Please note that all values here are machine-learned estimates of the indicated method's results, not actual calculations or measurements. Some random noise has been added.

If you need the segregation energy (energy change on moving the dopant from inside the semiconductor to its most stable interface site) for one C atom in an interstitial position at an interface site in the TiC/Si(111) stack (remark: an idealized interface), ML-estimated r2SCAN gives about -3.0 eV.
For a system consisting of Sb substituting for Si where PtGe2 (CaCl2 type) meets Si(001) (remark: an idealized interface), the ML-estimated r2SCAN interface segregation energy (referenced to the dopant inside the semiconductor, negative if the best interface site attracts it) is -0.91 eV.
For the W_i defect at the interface of Mo3Ge on SiGe(110) (remark: an idealized interface), the solute segregation energy (energy with the dopant at its preferred interface site less that with it in the semiconductor) expected from ML-estimated r2SCAN is about -3.2 eV.
For the segregation energy (final minus initial energy as the dopant leaves the semiconductor interior for the best interface site) of the HfSi2/SiGe(001) interface with one Mn atom in an interstitial position (remark: an idealized interface), ML-estimated r2SCAN yields about -2.8 eV.
The predicted dopant segregation energy (best interface site relative to the semiconductor interior, negative if the interface is preferred) for a single Li interstitial at the interface of Sn (white tin) on Si(001) (remark: an idealized interface), using ML-estimated r2SCAN, is -0.79 eV.
The ML-estimated r2SCAN prediction for the best-site segregation energy of Se substituting for Si in the interfacial region of amorphous Ti0.8Si0.2O2/SiGe(001) (remark: an idealized interface; a learned potential made the glass) is -1.2 eV.
